Machine-learning estimates for known or invented materials

Task: estimate the ML-DFT (r2SCAN) result for IrMgTl in P-62m, #189.
Answer: reflectance (450 nm) 51.6 %